ML estimates for known or invented materials (not simulated directly)

| Crystal | Space group | System | Functional | Remark | Result |
|---|---|---|---|---|---|
| YVO$_4$ | I4$_1$/amd, No. 141 | N on the O site | ML-r2SCAN with HSE06 band edges | further charges may be stable | (0/-) level relative to the valence band maximum 2.30 eV |
| Ti$_8$CN$_7$ | Fm$\bar{3}$m, No. 225 | (331) face | ML-r2SCAN | - | work function φ 3.21 eV |
| RbY$_{15}$Hf$_3$Ta$_2$N$_{18}$ | P1, No. 1 | - | ML-r2SCAN | - | intrinsic resistivity at 300 K 45.7 μΩ-cm |
| Sn2Ta2O7 | C2/c | Cl on O's site | an ML model of the study of a defect (r2SCAN+rVV10, against HSE06's band edges, with one trapped carrier's self-interaction removed) | further charges may be stable | defect formation energy E$_f$ (E$_F$ at midgap, most favorable chemical potentials) 1.52 eV |
| MoTeSe | Cmc2$_1$, No. 36 | - | ML-r2SCAN+rVV10 | - | direction-averaged phonon thermal conductivity of the isotopically pure crystal at room temperature from the Boltzmann transport equation with r2SCAN 18.7 W/m·K |
| amorphous Zr53Hf37La10 oxide | - | - | ML-r2SCAN with HSE06's shift | a learned potential made the glass; this method failed a lab check | estimated Tauc optical gap 5.21 eV |
| orthorhombic BiTaO$_4$(010) on a rhombohedral Sr$_3$V$_2$O$_8$(0001) substrate | - | - | ML-r2SCAN+rVV10 | this method failed a lab check | W$_{sep}$ 1.14 J m-2 |
| Zr$_3$SbO$_8$ | Cc, No. 9 | - | ML-r2SCAN | - | modulus of rigidity (G) 71 GPa |
| Zr2Rh3 | R-3 | neutral Rh vacancy, Rh-rich | ML-r2SCAN+rVV10 | - | formation energy E$_f$ 1.90 eV |
| orthorhombic Cs$_2$Se$_3$(010)/cubic CsPbBr$_3$(100) stack | - | - | ML-r2SCAN+rVV10 with HSE06 band edges | - | barrier height for holes going from the film to the substrate -0.31 eV |
| FeNi$_3$–ZnO(10$\bar{1}$0) interface | - | - | ML-r2SCAN | - | interface energy 2.27 J m-2 |
| TiMnFe$_2$ | P4/mmm, No. 123 | (111) face | ML-r2SCAN | - | work function φ 4.19 eV |
| monolayer phosphorene on Zn(0001) | - | - | ML-r2SCAN+rVV10 | - | work of separation without relaxation 0.55 J m-2 |
| amorphous La55Y45 oxide | - | - | ML-r2SCAN with HSE06's shift | a learned potential made the glass; this method failed a lab check | estimated Tauc optical gap 5.03 eV |
| Nb | P6$_3$/mmc, No. 194 | dilute Ir solute | ML-r2SCAN | - | solution enthalpy referenced to the pure solute element -1.59 eV |
| WO2 | R3m | W vacancy | ML-r2SCAN+rVV10 with HSE06 band edges | further charges may be stable | (0/-) level relative to the valence band maximum 0.48 eV |
| HfPt$_3$–6H-SiC(000$\bar{1}$) interface | - | - | ML-r2SCAN with HSE06 band edges | this method failed a lab check | electron injection barrier 0.88 eV |
| Ba$_4$SrCePoTeO$_{12}$ | P$\bar{1}$, No. 2 | - | ML-HSE06 | - | estimated band-gap energy 2.74 eV |
| Cs2Tl9Ag4F15 | C2/m | - | ML-r2SCAN | - | effective hole mass 3.3 mₑ |
| TlHg$_3$Cd$_3$SnAs$_3$Se$_{12}$ | P1, No. 1 | - | ML-r2SCAN+rVV10 | - | estimated band-gap energy 1.38 eV |
| cubic Ni$_3$Si(111) on a tetragonal NbP(001) substrate | - | - | ML-r2SCAN+rVV10 | this method failed a lab check | W$_{sep}$ 4.48 J m-2 |
| In$_2$Ti$_2$O$_7$ | C2/m, No. 12 | Ni interstitial, growth conditions giving the lowest defect formation energy | ML-r2SCAN with HSE06 band edges | further charges may be stable | defect formation energy E^f for a mid-gap Fermi level 0.48 eV |
| cubic NbC(100) on a monoclinic Y$_2$Si$_2$O$_7$(110) substrate | - | - | ML-r2SCAN+rVV10 | this method failed a lab check | W$_{sep}$ 1.06 J m-2 |
| NbGe3S2XeF9 | P21 | - | ML-r2SCAN+rVV10 | - | modulus of rigidity (G) 7.5 GPa |